- CoTiWO6 [P-31c, No. 163]: ML-r2SCAN electronic dielectric constant 5.92